# Estimates from a network trained on simulations for materials that may not exist

With ML-r²SCAN, we obtain for the (110) facet of Hf₃Te₂O₁₂ (Ia3̄d, No. 230) a surface energy of 1.39 J/m². With ML-r²SCAN+rVV10, we obtain for the (110) facet of Hg₃Bi₄Mg₂ (C2/m, No. 12) a surface energy of 0.42 J/m². With ML-r²SCAN+rVV10, we obtain for the (21̄1̄2) facet of RbAgCeCl₆ (P3̄1c, No. 163) a surface energy of 0.23 J/m². With ML-r²SCAN, we obtain for the (111) facet of ScMnPd₂ (Fm3̄m, No. 225) a surface energy of 1.49 J/m².